Neural-network predictions for possibly hypothetical materials (not calculations).

NbBi₂Sb [Pccm]
functional: ML-r2SCAN+rVV10
absorption cross section per unit volume of a small sphere in water from 700 to 1350 nm: 3.97 μm²/μm³

Zr5Sn2Si2 [Cmce]
functional: ML-r2SCAN meta-GGA
absorption cross section per unit volume of a small sphere in water from 700 to 1350 nm: 6.00 μm²/μm³

CaZn₃Pt₂ [I4/mmm]
functional: ML-r2SCAN meta-GGA
absorption cross section per unit volume of a small sphere in water from 700 to 1350 nm: 4.37 μm²/μm³

Sr₂Pd₉Pt₃ [Imma]
functional: ML-r2SCAN meta-GGA
absorption cross section per unit volume of a small sphere in water from 700 to 1350 nm: 4.66 μm²/μm³

LuTaGa₃Si₃Mo₄ [Amm2]
functional: ML-r2SCAN meta-GGA
absorption cross section per unit volume of a small sphere in water from 700 to 1350 nm: 4.19 μm²/μm³

LaMg₄ [C2/m]
functional: ML-r2SCAN meta-GGA
absorption cross section per unit volume of a small sphere in water from 700 to 1350 nm: 3.96 μm²/μm³

Sr₂Ni₂Ag₅Pd₃ [Pmmm]
functional: ML-r2SCAN meta-GGA
absorption cross section per unit volume of a small sphere in water from 700 to 1350 nm: 5.60 μm²/μm³

Al₄ZnNi₈Au₃ [R3̄m]
functional: ML-r2SCAN meta-GGA
absorption cross section per unit volume of a small sphere in water from 700 to 1350 nm: 5.52 μm²/μm³

Pd5In [C2/m]
functional: ML-r2SCAN meta-GGA
absorption cross section per unit volume of a small sphere in water from 700 to 1350 nm: 4.21 μm²/μm³

ScCo₄Pt [F4̄3m]
functional: ML-r2SCAN meta-GGA
absorption cross section per unit volume of a small sphere in water from 700 to 1350 nm: 3.87 μm²/μm³

CeCoIn₅ [P4/mmm]
functional: ML-r2SCAN meta-GGA
absorption cross section per unit volume of a small sphere in water from 700 to 1350 nm: 4.31 μm²/μm³

HfSe₂Al₆ [P4/mmm]
functional: ML-r2SCAN meta-GGA
absorption cross section per unit volume of a small sphere in water from 700 to 1350 nm: 3.66 μm²/μm³

Ba₂Ga₄InAg₃ [P4̄m2]
functional: ML-r2SCAN meta-GGA
absorption cross section per unit volume of a small sphere in water from 700 to 1350 nm: 5.76 μm²/μm³

V₂Pd₃In [P4/mmm]
functional: ML-r2SCAN meta-GGA
absorption cross section per unit volume of a small sphere in water from 700 to 1350 nm: 4.58 μm²/μm³

V3Zn4B6MoPd18 [Amm2]
functional: ML-r2SCAN meta-GGA
absorption cross section per unit volume of a small sphere in water from 700 to 1350 nm: 3.98 μm²/μm³

Sn6Zn6O [Fd-3m]
functional: ML-r2SCAN meta-GGA
absorption cross section per unit volume of a small sphere in water from 700 to 1350 nm: 2.74 μm²/μm³

Zr₃AlIn₄Au₄ [P4/mmm]
functional: ML-r2SCAN meta-GGA
absorption cross section per unit volume of a small sphere in water from 700 to 1350 nm: 4.87 μm²/μm³

Mg₈Zn₃Ga₂ [Cmmm]
functional: ML-r2SCAN meta-GGA
absorption cross section per unit volume of a small sphere in water from 700 to 1350 nm: 4.06 μm²/μm³

Hf3Rh12Ag [P4/mmm]
functional: ML-r2SCAN meta-GGA
absorption cross section per unit volume of a small sphere in water from 700 to 1350 nm: 2.91 μm²/μm³

Ag₆Cu₇Pt₁₆ [Fm3̄m]
functional: ML-r2SCAN meta-GGA
absorption cross section per unit volume of a small sphere in water from 700 to 1350 nm: 3.26 μm²/μm³

Ba₃AuAs [Fmmm]
functional: ML-r2SCAN meta-GGA
absorption cross section per unit volume of a small sphere in water from 700 to 1350 nm: 10.4 μm²/μm³

RhSc₂Au₂ [P3̄m1]
functional: ML-r2SCAN meta-GGA
absorption cross section per unit volume of a small sphere in water from 700 to 1350 nm: 6.24 μm²/μm³

Ti₂Mn₁₁Cu₂Rh₉ [P4mm]
functional: ML-r2SCAN meta-GGA
absorption cross section per unit volume of a small sphere in water from 700 to 1350 nm: 4.13 μm²/μm³

Sc₅Rh₄Cu [P4/mmm]
functional: ML-r2SCAN meta-GGA
absorption cross section per unit volume of a small sphere in water from 700 to 1350 nm: 5.34 μm²/μm³